Surrogate-model predictions

ML-estimated r2SCAN+rVV10 predicts that tungsten carbide (10-11) with a TmAu (111) overlayer has an interface separation energy of 3.18 J m-2.